# Neural-network predictions for real and hypothetical materials (not first-principles results)

## In<sub>0.75</sub>Ga<sub>0.25</sub>As<sub>0.875</sub>P<sub>0.125</sub>/Al<sub>0.5</sub>In<sub>0.5</sub>As heterojunction, (001) orientation, at the in-plane lattice constant of In<sub>0.5</sub>Ga<sub>0.5</sub>Sb
ML-HSE06+SOC results
remark: this method failed a lab check
conduction band offset E<sub>c</sub>(In<sub>0.5</sub>Al<sub>0.5</sub>As) − E<sub>c</sub>(In<sub>0.75</sub>Ga<sub>0.25</sub>As<sub>0.875</sub>P<sub>0.125</sub>): 0.54 eV

## Ga<sub>0.25</sub>In<sub>0.75</sub>As/Hg<sub>0.375</sub>Cd<sub>0.625</sub>Te<sub>0.25</sub>Se<sub>0.75</sub> heterojunction, (001) orientation, at the in-plane lattice constant of GaSb
ML-HSE06+SOC results
remark: this method failed a lab check
conduction band offset E<sub>c</sub>(Hg<sub>0.375</sub>Cd<sub>0.625</sub>Te<sub>0.25</sub>Se<sub>0.75</sub>) − E<sub>c</sub>(In<sub>0.75</sub>Ga<sub>0.25</sub>As): 0.03 eV

## InSb<sub>0.125</sub>As<sub>0.875</sub>/MgTe<sub>0.125</sub>Se<sub>0.875</sub> heterojunction, (001) orientation, at the in-plane lattice constant of GaSb
ML-HSE06+SOC results
remark: this method failed a lab check
conduction band offset E<sub>c</sub>(MgSe<sub>0.875</sub>Te<sub>0.125</sub>) − E<sub>c</sub>(InAs<sub>0.875</sub>Sb<sub>0.125</sub>): 1.36 eV

## In<sub>0.25</sub>Al<sub>0.4375</sub>Ga<sub>0.3125</sub>N/In<sub>0.0625</sub>Al<sub>0.625</sub>Ga<sub>0.3125</sub>N heterojunction, (0001) orientation, at the in-plane lattice constant of GaN
ML-HSE06+SOC results
remark: this method failed a lab check
conduction band offset E<sub>c</sub>(In<sub>0.0625</sub>Al<sub>0.625</sub>Ga<sub>0.3125</sub>N) − E<sub>c</sub>(In<sub>0.25</sub>Al<sub>0.4375</sub>Ga<sub>0.3125</sub>N): 0.76 eV

## Ge<sub>0.96875</sub>Si<sub>0.03125</sub>/GaP<sub>0.1875</sub>As<sub>0.8125</sub> heterojunction, (001) orientation, at the in-plane lattice constant of AlAs
ML-HSE06+SOC results
remark: this method failed a lab check
conduction band offset E<sub>c</sub>(GaAs<sub>0.8125</sub>P<sub>0.1875</sub>) − E<sub>c</sub>(Si<sub>0.03125</sub>Ge<sub>0.96875</sub>): 0.10 eV

## Ge/Al0.25Ga0.75As on GaAs(001)
ML-HSE06+SOC results
remark: this method failed a lab check
conduction band offset E<sub>c</sub>(Al<sub>0.25</sub>Ga<sub>0.75</sub>As) − E<sub>c</sub>(Ge): 0.15 eV

## Ga<sub>0.375</sub>Al<sub>0.625</sub>As/Zn<sub>0.8125</sub>Hg<sub>0.1875</sub>S heterojunction, (001) orientation, at the in-plane lattice constant of GaAs
ML-HSE06+SOC results
remark: this method failed a lab check
conduction band offset E<sub>c</sub>(Hg<sub>0.1875</sub>Zn<sub>0.8125</sub>S) − E<sub>c</sub>(Al<sub>0.625</sub>Ga<sub>0.375</sub>As): -0.60 eV

## GaP<sub>0.875</sub>As<sub>0.125</sub>/AlP<sub>0.875</sub>As<sub>0.125</sub> heterojunction, (001) orientation, at the in-plane lattice constant of AlP<sub>0.75</sub>Sb<sub>0.25</sub>
ML-HSE06+SOC results
remark: this method failed a lab check
conduction band offset E<sub>c</sub>(AlAs<sub>0.125</sub>P<sub>0.875</sub>) − E<sub>c</sub>(GaAs<sub>0.125</sub>P<sub>0.875</sub>): -0.38 eV

## Ga<sub>0.8125</sub>Al<sub>0.1875</sub>N/In<sub>0.1875</sub>Al<sub>0.3125</sub>Ga<sub>0.5</sub>N heterojunction, (0001) orientation, at the in-plane lattice constant of ZnO
ML-HSE06+SOC results
remark: this method failed a lab check
conduction band offset E<sub>c</sub>(In<sub>0.1875</sub>Al<sub>0.3125</sub>Ga<sub>0.5</sub>N) − E<sub>c</sub>(Al<sub>0.1875</sub>Ga<sub>0.8125</sub>N): -0.31 eV

## GaAs0.125P0.875/In0.25Al0.375Ga0.375As0.75P0.25 on GaAs(110)
ML-HSE06+SOC results
remark: this method failed a lab check
conduction band offset E<sub>c</sub>(In<sub>0.25</sub>Al<sub>0.375</sub>Ga<sub>0.375</sub>As<sub>0.75</sub>P<sub>0.25</sub>) − E<sub>c</sub>(GaAs<sub>0.125</sub>P<sub>0.875</sub>): 0.11 eV

## Al<sub>0.6875</sub>Ga<sub>0.3125</sub>As<sub>0.5</sub>P<sub>0.5</sub>/Al<sub>0.9375</sub>Ga<sub>0.0625</sub>As<sub>0.625</sub>P<sub>0.375</sub> heterojunction, (110) orientation, at the in-plane lattice constant of GaP
ML-HSE06+SOC results
remark: this method failed a lab check
conduction band offset E<sub>c</sub>(Al<sub>0.9375</sub>Ga<sub>0.0625</sub>As<sub>0.625</sub>P<sub>0.375</sub>) − E<sub>c</sub>(Al<sub>0.6875</sub>Ga<sub>0.3125</sub>As<sub>0.5</sub>P<sub>0.5</sub>): -0.15 eV

## CdSe/In<sub>0.0625</sub>Al<sub>0.9375</sub>As<sub>0.5</sub>Sb<sub>0.5</sub> heterojunction, (110) orientation, at the in-plane lattice constant of ZnSe<sub>0.3125</sub>Te<sub>0.6875</sub>
ML-HSE06+SOC results
remark: this method failed a lab check
conduction band offset E<sub>c</sub>(In<sub>0.0625</sub>Al<sub>0.9375</sub>As<sub>0.5</sub>Sb<sub>0.5</sub>) − E<sub>c</sub>(CdSe): 1.11 eV

## In<sub>0.5</sub>Ga<sub>0.5</sub>As<sub>0.9375</sub>P<sub>0.0625</sub>/Mg<sub>0.3125</sub>Cd<sub>0.6875</sub>Se heterojunction, (110) orientation, at the in-plane lattice constant of GaAs
ML-HSE06+SOC results
remark: this method failed a lab check
conduction band offset E<sub>c</sub>(Cd<sub>0.6875</sub>Mg<sub>0.3125</sub>Se) − E<sub>c</sub>(In<sub>0.5</sub>Ga<sub>0.5</sub>As<sub>0.9375</sub>P<sub>0.0625</sub>): -0.02 eV

## GaSb<sub>0.9375</sub>As<sub>0.0625</sub>/Al<sub>0.5</sub>Ga<sub>0.5</sub>As<sub>0.125</sub>Sb<sub>0.875</sub> heterojunction, (001) orientation, at the in-plane lattice constant of InP
ML-HSE06+SOC results
remark: this method failed a lab check
conduction band offset E<sub>c</sub>(Al<sub>0.5</sub>Ga<sub>0.5</sub>As<sub>0.125</sub>Sb<sub>0.875</sub>) − E<sub>c</sub>(GaAs<sub>0.0625</sub>Sb<sub>0.9375</sub>): 0.08 eV

## Al<sub>0.5625</sub>In<sub>0.4375</sub>Sb/AlSb heterojunction, (001) orientation, at the in-plane lattice constant of InP
ML-HSE06+SOC results
remark: this method failed a lab check
conduction band offset E<sub>c</sub>(AlSb) − E<sub>c</sub>(In<sub>0.4375</sub>Al<sub>0.5625</sub>Sb): 0.00 eV

## AlP/In<sub>0.75</sub>Al<sub>0.25</sub>As<sub>0.1875</sub>P<sub>0.8125</sub> heterojunction, (001) orientation, at the in-plane lattice constant of InP
ML-HSE06+SOC results
remark: this method failed a lab check
conduction band offset E<sub>c</sub>(In<sub>0.75</sub>Al<sub>0.25</sub>As<sub>0.1875</sub>P<sub>0.8125</sub>) − E<sub>c</sub>(AlP): 0.27 eV

## GaSb<sub>0.125</sub>As<sub>0.875</sub>/AlSb<sub>0.125</sub>As<sub>0.875</sub> heterojunction, (001) orientation, at the in-plane lattice constant of GaSb
ML-HSE06+SOC results
remark: this method failed a lab check
conduction band offset E<sub>c</sub>(AlAs<sub>0.875</sub>Sb<sub>0.125</sub>) − E<sub>c</sub>(GaAs<sub>0.875</sub>Sb<sub>0.125</sub>): 0.63 eV

## In0.5Ga0.5As0.9375P0.0625/InAs on InP(001)
ML-HSE06+SOC results
remark: this method failed a lab check
conduction band offset E<sub>c</sub>(InAs) − E<sub>c</sub>(In<sub>0.5</sub>Ga<sub>0.5</sub>As<sub>0.9375</sub>P<sub>0.0625</sub>): -0.21 eV

## Al0.75Ga0.25As0.6875Sb0.3125/In0.375Ga0.625As on Al0.5Ga0.5As0.75Sb0.25(001)
ML-HSE06+SOC results
remark: this method failed a lab check
conduction band offset E<sub>c</sub>(In<sub>0.375</sub>Ga<sub>0.625</sub>As) − E<sub>c</sub>(Al<sub>0.75</sub>Ga<sub>0.25</sub>As<sub>0.6875</sub>Sb<sub>0.3125</sub>): -0.79 eV

## In<sub>0.125</sub>Al<sub>0.6875</sub>Ga<sub>0.1875</sub>As/In<sub>0.375</sub>Al<sub>0.125</sub>Ga<sub>0.5</sub>As<sub>0.5625</sub>P<sub>0.4375</sub> heterojunction, (001) orientation, at the in-plane lattice constant of AlAs<sub>0.25</sub>P<sub>0.75</sub>
ML-HSE06+SOC results
remark: this method failed a lab check
conduction band offset E<sub>c</sub>(In<sub>0.375</sub>Al<sub>0.125</sub>Ga<sub>0.5</sub>As<sub>0.5625</sub>P<sub>0.4375</sub>) − E<sub>c</sub>(In<sub>0.125</sub>Al<sub>0.6875</sub>Ga<sub>0.1875</sub>As): 0.09 eV

## AlSb<sub>0.25</sub>As<sub>0.75</sub>/Al<sub>0.625</sub>Ga<sub>0.375</sub>As<sub>0.6875</sub>P<sub>0.3125</sub> heterojunction, (001) orientation, at the in-plane lattice constant of AlAs<sub>0.6875</sub>P<sub>0.3125</sub>
ML-HSE06+SOC results
remark: this method failed a lab check
conduction band offset E<sub>c</sub>(Al<sub>0.625</sub>Ga<sub>0.375</sub>As<sub>0.6875</sub>P<sub>0.3125</sub>) − E<sub>c</sub>(AlAs<sub>0.75</sub>Sb<sub>0.25</sub>): 0.22 eV

## Ge<sub>0.90625</sub>Si<sub>0.09375</sub>/Al<sub>0.625</sub>Ga<sub>0.375</sub>As<sub>0.5</sub>Sb<sub>0.5</sub> heterojunction, (001) orientation, at the in-plane lattice constant of GaAs<sub>0.875</sub>P<sub>0.125</sub>
ML-HSE06+SOC results
remark: this method failed a lab check
conduction band offset E<sub>c</sub>(Al<sub>0.625</sub>Ga<sub>0.375</sub>As<sub>0.5</sub>Sb<sub>0.5</sub>) − E<sub>c</sub>(Si<sub>0.09375</sub>Ge<sub>0.90625</sub>): -0.01 eV

## GaP<sub>0.5625</sub>As<sub>0.4375</sub>/Cd<sub>0.1875</sub>Zn<sub>0.8125</sub>Se heterojunction, (001) orientation, at the in-plane lattice constant of In<sub>0.375</sub>Ga<sub>0.625</sub>P
ML-HSE06+SOC results
remark: this method failed a lab check
conduction band offset E<sub>c</sub>(Zn<sub>0.8125</sub>Cd<sub>0.1875</sub>Se) − E<sub>c</sub>(GaAs<sub>0.4375</sub>P<sub>0.5625</sub>): -0.38 eV

## In0.125Ga0.875As0.625P0.375/In0.5Al0.5As on GaAs(001)
ML-HSE06+SOC results
remark: this method failed a lab check
conduction band offset E<sub>c</sub>(In<sub>0.5</sub>Al<sub>0.5</sub>As) − E<sub>c</sub>(In<sub>0.125</sub>Ga<sub>0.875</sub>As<sub>0.625</sub>P<sub>0.375</sub>): 0.05 eV

## GaSb<sub>0.5</sub>As<sub>0.5</sub>/Ga<sub>0.1875</sub>Al<sub>0.8125</sub>P heterojunction, (001) orientation, at the in-plane lattice constant of In<sub>0.375</sub>Ga<sub>0.625</sub>P
ML-HSE06+SOC results
remark: this method failed a lab check
conduction band offset E<sub>c</sub>(Al<sub>0.8125</sub>Ga<sub>0.1875</sub>P) − E<sub>c</sub>(GaAs<sub>0.5</sub>Sb<sub>0.5</sub>): -0.40 eV

## In<sub>0.25</sub>Al<sub>0.125</sub>Ga<sub>0.625</sub>As/Ga<sub>0.0625</sub>Al<sub>0.9375</sub>As heterojunction, (001) orientation, at the in-plane lattice constant of GaAs
ML-HSE06+SOC results
remark: this method failed a lab check
conduction band offset E<sub>c</sub>(Al<sub>0.9375</sub>Ga<sub>0.0625</sub>As) − E<sub>c</sub>(In<sub>0.25</sub>Al<sub>0.125</sub>Ga<sub>0.625</sub>As): 0.24 eV

## CdTe<sub>0.125</sub>S<sub>0.875</sub>/Hg<sub>0.3125</sub>Mg<sub>0.6875</sub>Se<sub>0.1875</sub>Te<sub>0.8125</sub> heterojunction, (001) orientation, at the in-plane lattice constant of CdS<sub>0.5</sub>Te<sub>0.5</sub>
ML-HSE06+SOC results
remark: this method failed a lab check
conduction band offset E<sub>c</sub>(Hg<sub>0.3125</sub>Mg<sub>0.6875</sub>Se<sub>0.1875</sub>Te<sub>0.8125</sub>) − E<sub>c</sub>(CdS<sub>0.875</sub>Te<sub>0.125</sub>): 0.54 eV

## Zn<sub>0.125</sub>Cd<sub>0.1875</sub>Mg<sub>0.6875</sub>S/AlAs heterojunction, (001) orientation, at the in-plane lattice constant of Hg<sub>0.3125</sub>Mg<sub>0.6875</sub>S
ML-HSE06+SOC results
remark: this method failed a lab check
conduction band offset E<sub>c</sub>(AlAs) − E<sub>c</sub>(Zn<sub>0.125</sub>Cd<sub>0.1875</sub>Mg<sub>0.6875</sub>S): 0.11 eV

## Ga<sub>0.875</sub>Al<sub>0.125</sub>P/Ge heterojunction, (001) orientation, at the in-plane lattice constant of Ge
ML-HSE06+SOC results
remark: this method failed a lab check
conduction band offset E<sub>c</sub>(Ge) − E<sub>c</sub>(Al<sub>0.125</sub>Ga<sub>0.875</sub>P): 0.12 eV

## GaSb/Ga<sub>0.3125</sub>In<sub>0.6875</sub>P heterojunction, (001) orientation, at the in-plane lattice constant of GaAs
ML-HSE06+SOC results
remark: this method failed a lab check
conduction band offset E<sub>c</sub>(In<sub>0.6875</sub>Ga<sub>0.3125</sub>P) − E<sub>c</sub>(GaSb): -0.16 eV

## In<sub>0.25</sub>Al<sub>0.625</sub>Ga<sub>0.125</sub>N/ZnO heterojunction, (0001) orientation, at the in-plane lattice constant of ZnO
ML-HSE06+SOC results
remark: this method failed a lab check
conduction band offset E<sub>c</sub>(ZnO) − E<sub>c</sub>(In<sub>0.25</sub>Al<sub>0.625</sub>Ga<sub>0.125</sub>N): -0.41 eV

## MgS/InP<sub>0.4375</sub>As<sub>0.5625</sub> heterojunction, (001) orientation, at the in-plane lattice constant of InP
ML-HSE06+SOC results
remark: this method failed a lab check
conduction band offset E<sub>c</sub>(InAs<sub>0.5625</sub>P<sub>0.4375</sub>) − E<sub>c</sub>(MgS): -1.16 eV